Estimates, from a fitted model

For each compound: ML-estimated band gap [eV]; ML-estimated static dielectric constant
AgGeAsS | 1.35, 13.1
Tl2AlGaTe4 | 1.13, 24.2
Sn2HgBr5 | 2.90, 28.7
AgVTl2Se4 | 1.13, 21.2
Si2FeS2N2 | 2.45, 9.0
Ag1.2Na2.8PbSe3 (P4/ncc) | 1.38, 22.5
NaSb3Cl2O4 | 3.37, 14.6
Cu4HoB3O10 | 2.58, 8.6
LiP2Br3O13 | 4.78, 7.2
Mg0.4Zn0.6MnN2 | 1.43, 15.3
HPb2.99Eu0.01ClO3 | 3.22, 19.7
W0.96Mo0.04S2 | 2.07, 11.2
Ge0.94Ta0.06O2 | 4.69, 10.2
ordered Mg0.5Hg1.5TeBr0.5Cl1.5 | 2.47, 13.5
LaCsGeSe4 | 2.54, 11.2
Rb5P5S12 | 2.90, 7.3
BO0.92As0.08 | 5.07, 4.90
AgTa0.7P0.3O3 | 3.18, 65
FeAlP2S8 | 2.15, 7.3
Li2S3O20P4 | 8.23, 5.5
DySb2BiO8 (I41/amd) | 3.28, 20.9
PdNb2S4O2 | 0.98, 18.6
Ba5(AlO3)3F | 5.48, 13.4
Al0.07Ga0.93Sb | 0.81, 15.5
GdSr3B3O9 | 6.03, 10.6
B0.8Co0.2SbYO4Cl | 2.74, 11.6
Ag6PO5F | 2.23, 10.5
Fe2PdBr8 | 1.71, 6.7
CaGe0.9Te0.1O3 | 4.50, 12.4
Pb0.75Sr0.25Se | 0.84, 95
Sr0.999Sc0.001ClI | 5.86, 8.8
Sr10Ge16(Bi2N17)3 | 2.24, 13.8